Q: What does ML-HSE06 give for Rb2TlBO3 [P213]?
A: The estimated E_gap is 4.02 eV.

Task: estimate the ML-HSE06 result for CoAl5(BO3)6 [P321].
Answer: estimated E_gap 4.23 eV

Task: estimate the ML-HSE06 result for K4Ce3ScS8 [R-3m].
Answer: estimated E_gap 2.69 eV

Task: estimate the ML-HSE06 result for Sn3(AsO4)2 [C2/c].
Answer: estimated E_gap 3.77 eV